Approximate values from a learned model for real and hypothetical materials:

ordered MgS<sub>0.5</sub>Se<sub>0.5</sub> (C2/m, no. 12)
functional: ML-r2SCAN+rVV10 and r2SCAN
averaged LO-phonon energy E<sub>LO</sub>: 43.2 meV

As4Se4S3O (Pbam)
functional: ML-r2SCAN+rVV10 and r2SCAN
averaged LO-phonon energy E<sub>LO</sub>: 25.8 meV

Ba<sub>3</sub>AlN<sub>3</sub> (P2<sub>1</sub>/c, no. 14)
functional: ML-r2SCAN
averaged LO-phonon energy E<sub>LO</sub>: 40.6 meV

KBeAsF<sub>8</sub> (R-3m, no. 166)
functional: ML-r2SCAN
averaged LO-phonon energy E<sub>LO</sub>: 37.7 meV

LiGdCoB<sub>3</sub>O<sub>8</sub> (P3, no. 143)
functional: ML-r2SCAN
averaged LO-phonon energy E<sub>LO</sub>: 69.3 meV

Ba<sub>2</sub>Cu<sub>4</sub>Sn<sub>3</sub>Se<sub>8</sub>S<sub>2</sub> (P1, no. 1)
functional: ML-r2SCAN+rVV10 and r2SCAN
averaged LO-phonon energy E<sub>LO</sub>: 17.2 meV

InAlTeO<sub>6</sub> (P312, no. 149)
functional: ML-r2SCAN
averaged LO-phonon energy E<sub>LO</sub>: 72.1 meV

KPrSiO<sub>4</sub> (P2<sub>1</sub>, no. 4)
functional: ML-r2SCAN+rVV10 and r2SCAN
averaged LO-phonon energy E<sub>LO</sub>: 53.4 meV

CaBeSi<sub>2</sub>P<sub>4</sub> (Cc, no. 9)
functional: ML-r2SCAN
averaged LO-phonon energy E<sub>LO</sub>: 37.7 meV

ordered CaTe<sub>0.5</sub>S<sub>0.5</sub> (R3m, no. 160)
functional: ML-r2SCAN+rVV10 and r2SCAN
averaged LO-phonon energy E<sub>LO</sub>: 33.6 meV

BaSiN<sub>2</sub> (Cmce, no. 64)
functional: ML-r2SCAN
averaged LO-phonon energy E<sub>LO</sub>: 49.9 meV

Na2Te2O7 (P-1)
functional: ML-r2SCAN
averaged LO-phonon energy E<sub>LO</sub>: 55.6 meV

Sr<sub>6</sub>Sc<sub>3</sub>GaAs<sub>8</sub> (C2/m, no. 12)
functional: ML-r2SCAN
averaged LO-phonon energy E<sub>LO</sub>: 21.9 meV

Ca2ScIn3Se6 (C2/m)
functional: ML-r2SCAN+rVV10 and r2SCAN
averaged LO-phonon energy E<sub>LO</sub>: 20.7 meV

LiSr<sub>3</sub>AlAs<sub>2</sub>Se<sub>2</sub> (P2/m, no. 10)
functional: ML-r2SCAN+rVV10 and r2SCAN
averaged LO-phonon energy E<sub>LO</sub>: 26.0 meV

LiTi<sub>2</sub>O<sub>4</sub> (P2/m, no. 10)
functional: ML-r2SCAN+U
averaged LO-phonon energy E<sub>LO</sub>: 75.3 meV

KH2PO3 (Pna21)
functional: ML-r2SCAN
averaged LO-phonon energy E<sub>LO</sub>: 47.6 meV

SrMg7Hg8Te16 (I-42d)
functional: ML-r2SCAN+rVV10 and r2SCAN
averaged LO-phonon energy E<sub>LO</sub>: 14.9 meV

K4CdCl6 (Imm2)
functional: ML-r2SCAN+rVV10 and r2SCAN
averaged LO-phonon energy E<sub>LO</sub>: 24.6 meV

Sr6TeSe2O3 (C2/m)
functional: ML-r2SCAN+rVV10 and r2SCAN
averaged LO-phonon energy E<sub>LO</sub>: 34.3 meV

Al3Bi3WSe3O18 (Cmmm)
functional: ML-r2SCAN
averaged LO-phonon energy E<sub>LO</sub>: 57.0 meV

LiBeP (P4/nmm)
functional: ML-r2SCAN
averaged LO-phonon energy E<sub>LO</sub>: 54.0 meV

Ca<sub>3</sub>TiSn<sub>2</sub>O<sub>9</sub> (P-3m1, no. 164)
functional: ML-r2SCAN
averaged LO-phonon energy E<sub>LO</sub>: 67.0 meV

BiMo<sub>2</sub>SbO<sub>9</sub> (C2/c, no. 15)
functional: ML-r2SCAN
averaged LO-phonon energy E<sub>LO</sub>: 49.2 meV